At the ML-r²SCAN, quasi-harmonic to first order level, orthorhombic TiVWB6 [Pmma, No. 51] shows a r²SCAN orientation-averaged coefficient of linear thermal expansion at 300 K of 5.6 ppm/K.
At the ML-r²SCAN level, the (112) surface of ZrMn2Ru2Pt3Rh [P4/mmm] shows a surface energy γ of 2.16 J/m².
According to ML-r²SCAN on a learned potential's paths, Sn migration by the interstitial mechanism in SnNb2O6 [C2/c] (charge: 2, path: the easiest) has a migration energy of 0.75 eV.
According to ML-DD-RSH-CAM, Cd on Bi's site in Bi2Te3 [R-3m] (remark: further charges may be stable) has a (+1/0) thermodynamic transition level above the valence band edge of 0.01 eV.
At the ML model of a dielectric-dependent hybrid with spin–orbit coupling level, NaTaO3/Sr0.5Ca0.5Sn0.25Ti0.75O3 on Ba0.5Pb0.5TiO3(001) (remark: this method failed a lab check) shows a conduction band offset Ec(Sr0.5Ca0.5Sn0.25Ti0.75O3) − Ec(NaTaO3) of -0.18 eV.
At the ML-r²SCAN level, monoclinic AlSb3O6 [Cc, No. 9] shows an electronic contribution to the dielectric constant from r2SCAN of 4.16.
At the ML-r²SCAN+rVV10 level, Sr2CaS3 [P-3m1] shows an average electron effective mass of 0.43 m_0.
At the ML-r²SCAN+rVV10 level, a-Ta0.45Ga0.22Ge0.14Sb0.19 (remark: a learned potential made the glass) shows a ΔEf of 0.01 eV per atom.
According to ML-r²SCAN, tellurium in copper at 550 K has a grain-boundary segregation free energy ΔG_seg of -0.95 eV.
At the ML-r²SCAN level, a neutral Si monovacancy (V(Si)) in monoclinic Lu2Si2O7 [P21/m, No. 11] (Si-rich regime) shows an E_form of 13.71 eV.
According to ML-DD-RSH-CAM, S on O's site in Ba4Nb2TeO12 [R3m] (remark: further charges may be stable) has a (+1/0) thermodynamic transition level above the valence band edge of 2.23 eV.
At the ML-HSE level, monoclinic CaGaAs [C2/m, No. 12] shows an estimated bandgap energy of 0.00 eV.
At the ML-r²SCAN+rVV10 with HSE06 band edges level, cubic RuAl(110) on γ-Sr2GeSe4(100), fit 2 (remark: this method failed a lab check) shows a barrier height ΦBn of 0.74 eV.
At the ML-r²SCAN level, hexagonal Sc3NiIn5 [P-62m, No. 189] shows an estimated bandgap energy of 0.00 eV.
According to ML-G0W0 with spin-orbit coupling, orthorhombic H2GeO3 [Cmmm, No. 65] has an estimated bandgap energy of 6.60 eV.
According to ML-HSE, tetragonal MgHfP2 [P4/nmm, No. 129] has an estimated bandgap energy of 0.00 eV.